Output of a DFT surrogate for materials that may not exist (not first-principles results).

Within ML-r²SCAN+rVV10, the (11-2) surface of Cd2InSb5 (Cm) is found to have a surface energy γ of 0.5 J/m^2.